These calculated values have been blurred a little, so none is exact

Within approximate r2SCAN, Ag on interstitial sites, q = +2 in Al2O3 (corundum, unpaired electrons: 1) is found to have a kinetic barrier to long-range diffusion (in all three dimensions) of 2.25 eV.
The V_Hf-V_O pair in Hf0.5Zr0.5O2 in hafnia's polar orthorhombic form, with Hf and Zr in alternate (001) planes was studied in approximate HSE06 (remark: the host may rearrange around v_Hf–v_O(+2); a lower state of v_Hf–v_O(+2) may be missing; the host may rearrange around v_Hf–v_O(+1)), where its transition level for +2/+1 relative to the VBM equals 1.5 eV.
Within approximate HSE06, a C self-interstitial next to vanadium on the Si site in 4H-silicon carbide is found to have an E_bind for vanadium_Si[0] + C_i[0] -> (vanadium_Si-C_i)[0] (energy released on pairing) of 2.07 eV.
Within approximate HSE06, N on O's site next to Sr on Hf's site in ferroelectric orthorhombic HfO2 (remark: the host may rearrange around N_O–Sr_Hf(+3)) is found to have a binding energy (positive if they attract) (N_O(+3) + Sr_Hf(0) → N_O–Sr_Hf(+3)) of 2.14 eV.
Within approximate HSE06, one H atom in an interstitial position directly beside Ge substituting for Ga in wurtzite GaN is found to have a binding energy (positive if they attract) (between neutral defects) of 1.6 eV.